Please note that all values here are machine-learned estimates of the indicated method's results, not actual calculations or measurements. Some random noise has been added.

For the amorphous SiO1.22N0.52/Si(001) heterointerface hosting Cu at an interstitial site (remark: an idealized interface; a learned potential made the glass), the segregation energy (energy change on moving the dopant from inside the semiconductor to its most stable interface site) at the ML-estimated r2SCAN level of theory is -0.8 eV.
Based on ML-estimated r2SCAN, the dopant segregation energy (best interface site relative to the semiconductor interior, negative if the interface is preferred) for one In atom in place of a host Ge atom at the interface that Ge(001) forms with CoSi (remark: an idealized interface) is estimated at about -1.5 eV.
Based on ML-estimated r2SCAN, the interfacial segregation energy (energy at the preferred interface site, taking the semiconductor interior as zero) for In substituting for Si at the interface of Si(110) with an overlayer of CuTe (remark: an idealized interface) is estimated at -1.6 eV.
With exchange and correlation described by ML-estimated r2SCAN, the best-site segregation energy (interface minus semiconductor interior) for the S-on-Si substitution sitting between the HfGe film and the Si(110) surface (remark: an idealized interface) is -3.39 eV.
Based on ML-estimated r2SCAN, the interfacial segregation energy (energy at the preferred interface site, taking the semiconductor interior as zero) for a single C interstitial placed at the FeCo2Si-on-Si(110) interface (remark: an idealized interface) is estimated at about -2.1 eV.
Checked the ML-estimated r2SCAN segregation energy (negative when the best interface site is more stable than a site inside the semiconductor) for one Cu atom in an interstitial position sitting between the PtGe film and the Si(111) surface (remark: an idealized interface) and got about -1.3 eV.
For the Na interstitial at the plane of contact between Y5Ge3 and Si(111) (remark: an idealized interface), the segregation energy (energy change on moving the dopant from inside the semiconductor to its most stable interface site) expected from ML-estimated r2SCAN is about -0.8 eV.
In this work, the best-site segregation energy (interface minus semiconductor interior) for Cd (hcp) on SiGe(110) with one Nb atom in an interstitial position at the interface (remark: an idealized interface) at the ML-estimated r2SCAN level is about -0.9 eV.
If ML-estimated r2SCAN is used for the W interstitial where Au2Ga meets Si(001) (remark: an idealized interface), the resulting segregation energy per atom (most stable interface position minus a position inside the semiconductor) is -1.6 eV.
Estimated bulk-to-interface transfer energy (dopant energy at the best interface site minus that in the semiconductor) for one Zn atom in an interstitial position at the TaC/SiGe(110) interface (remark: an idealized interface) (ML-estimated r2SCAN): -2.70 eV.
The ML-estimated r2SCAN value of the best-site segregation energy (interface minus semiconductor interior) for an interface between Tl and Si(001) containing one H atom in an interstitial position (remark: an idealized interface) is -1.2 eV.
Within ML-estimated r2SCAN, the segregation energy (best interface site versus semiconductor bulk, negative values favour pile-up) for a single In atom replacing Si at the Hf5Ge3/Si(001) interface (remark: an idealized interface) comes to -1.4 eV.
ML-estimated r2SCAN predicts the energy of segregation (dopant at the optimal interface site minus dopant in the semiconductor) for S on the Si sublattice in the interfacial region of La/SiGe(110) (remark: an idealized interface) to be about -4.0 eV.
The predicted bulk-to-interface transfer energy (dopant energy at the best interface site minus that in the semiconductor) for Ta on Si(001) with a substitutional Sn atom at the interface (remark: an idealized interface), using ML-estimated r2SCAN, is about -0.31 eV.
The value we adopt for the ML-estimated r2SCAN interfacial dopant segregation energy of the Pt_i defect at the buried interface of Yb3Si5-covered SiGe(001) (remark: an idealized interface) is about -4.02 eV.
ML-estimated r2SCAN puts the segregation energy (minimum dopant energy over interface sites minus its energy within the semiconductor) for the Hf3Ge2 (U3Si2 type)/Si(001) interface with one Ag atom in an interstitial position (remark: an idealized interface) at about -1.24 eV.
For a single Ta interstitial at the interface of WNi4 (relaxed from COD 1523560) on Si(001) (remark: an idealized interface), the ML-estimated r2SCAN segregation energy per atom (most stable interface position minus a position inside the semiconductor) is -2.5 eV.
The entry for a substitutional Sn atom where Sr (fcc) meets Ge(001) (remark: an idealized interface) records the ML-estimated r2SCAN segregation energy per atom (most stable interface position minus a position inside the semiconductor) as -1.35 eV.
